Approximate values from a learned model

- ordered Ba0.75Sr0.25La2Se4 [Cmcm, no. 63]: ML-r2SCAN band gap E_g neglecting spin-orbit coupling (r2SCAN) 1.6 eV